| Crystal | Space group | System | Theory | Remark | Result |
|---|---|---|---|---|---|
| 1L-ZrS2 in contact with PtTe | - | - | ML-r²SCAN+rVV10 | - | work of adhesion W_adh for rigid separation 0.29 J/m2 |
| interface of Ge0.125Si0.875 with Ge0.5625Si0.4375, strained to Ge (110) | - | - | ML-HSE06 + SOC | this method failed a lab check | valence band lineup (Si0.875Ge0.125 measured from Si0.4375Ge0.5625) -0.22 eV |
| Ir(111) on an YPO4(100) substrate | - | - | ML-r²SCAN+rVV10 with HSE06 band edges | - | Ec − EF at the interface 4.24 eV |
| BaZnO2 | P3121 | Co on Zn's site | ML-r²SCAN with HSE06 band edges | further charges may be stable | transition level ε(0/1-) measured from the VBM 3.70 eV |
| film of orthorhombic PtO2(100) on tetragonal InGaAs2(100) [zincblende (110)] | - | - | ML-r²SCAN+rVV10 with HSE06 band edges | - | valence band lineup (PtO2 measured from InGaAs2) -0.77 eV |
| Mn5Ga3 | I4/mcm | Ga and Mn on each other's sites, charge: 0 | ML-r2SCAN meta-GGA | - | E_f (close antisite pair) 0.66 eV |
| amorphous Te46P44Mg7Si3 oxide | - | - | ML-r²SCAN+rVV10 | a learned potential made the glass | formation energy relative to the pure elements -1.79 eV atom⁻¹ |
| interface of Ga0.8125In0.1875As with GaP0.25As0.75, strained to GaAs (110) | - | - | ML-HSE06 + SOC | this method failed a lab check | valence band lineup (In0.1875Ga0.8125As measured from GaAs0.75P0.25) 0.19 eV |
| orthorhombic PtCs2TeSe | #44 | - | ML-r²SCAN+rVV10 | - | enthalpy of formation -1.01 eV atom⁻¹ |
| monoclinic ZrHf5C5 | #14 | - | ML-r2SCAN meta-GGA | - | intrinsic resistivity at 300 K 21.7 micro-ohm cm |
| trigonal V7NbTi6S26 | #147 | (0001) slab | ML-r²SCAN+rVV10 | - | workfunction 5.41 eV |
| tetragonal BiCuPd6 | #123 | - | ML-r2SCAN meta-GGA | - | bulk modulus B 161 GPa |
| amorphous S72Sc28 oxide | - | - | an ML model of a learned potential | - | density 3.01 g/cm³ |
| tetragonal Sc5Si3 | #123 | scandium vacancy hopping, path: the easiest | ML-r²SCAN on a learned potential's paths | - | migration energy ΔEm 0.89 eV |
| triclinic Sr4SiN4 | #2 | gadolinium substituting for strontium (Gd_Sr) | ML-HSE06 hybrid DFT | further charges may be stable; 4f levels left out | transition level ε(1+/0) measured from the VBM 1.96 eV |
| NiRh2F12 | P-1 | - | ML-r²SCAN+U+rVV10 | - | hole eff. mass 21.2 m_e |
| P-3m1 ZrTe2(0001) on Pmmn Cu3Sn(100) | - | - | ML-r²SCAN+rVV10 | this method failed a lab check | work of separation 0.58 J/m2 |
| melt-quenched amorphous Sn9Sb20Te71 (at.%) | - | - | ML-r²SCAN with HSE06's shift | a learned potential made the glass; this method failed a lab check | predicted optical band gap (Tauc) 0.41 eV |
| Al2O3–Ta3Lu interface | - | - | ML-r2SCAN meta-GGA | a learned potential made the glass; this method failed a lab check | WF_eff 3.52 eV |
| Zn15Ga8Ni9Ag2 | I4/m | - | ML-r2SCAN meta-GGA | - | plasma frequency 4.91 eV |
| amorphous Ge18Zn5Te32Se45 | - | - | ML-r²SCAN+rVV10 | a learned potential made the glass | density 4.78 g/cm³ |
| film of cubic Rb2O(111) on rhombohedral NaLuS2(10-11) | - | - | ML-r²SCAN+rVV10 with HSE06 band edges | - | valence band lineup (Rb2O measured from NaLuS2) 2.15 eV |
| TmAgGe | P-62m | - | ML-r2SCAN meta-GGA | - | shear elastic modulus 59 GPa |
| tetragonal GaNaGe2N4 | #82 | - | ML-r²SCAN, without spin-orbit coupling, over all directions | - | effective mass of electrons 0.236 m_e |
| amorphous Si12As4Se63S21 | - | - | ML-r²SCAN+D3 | a learned potential made the glass | energy of formation (E_form) -0.12 eV atom⁻¹ |
| film of ScB12 on Ge(110) | - | - | ML-r²SCAN with HSE06 band edges | this method failed a lab check | Ec − EF at the interface 0.44 eV |
| melt-quenched amorphous As36Sb14Se50 (at.%) | - | - | ML-r²SCAN+D3 | a learned potential made the glass | predicted band gap excluding tail states 1.55 eV |
| triclinic Ca2SrBaO4 | #2 | germanium substituting for calcium (Ge_Ca), under the most favorable growth conditions for the defect | ML-r²SCAN with HSE06 band edges | further charges may be stable | formation energy ΔEf with the Fermi level at the center of the bandgap 1.12 eV |
| hexagonal Sn3AuY3 | #189 | - | ML-r2SCAN meta-GGA | - | bulk modulus B 75 GPa |
| Pd | Fm-3m | dilute Co solute | ML-r2SCAN meta-GGA | - | E_sol relative to the pure solute element -0.13 eV |
| tetragonal Al2FeSe4 | #82 | (101) slab | ML-r2SCAN meta-GGA | - | ionization energy 5.39 eV |
| melt-quenched amorphous Zr0.51Hf0.3La0.19O1.05N0.57 | - | - | ML-r²SCAN+rVV10 | a learned potential made the glass | formation energy relative to the pure elements -2.97 eV atom⁻¹ |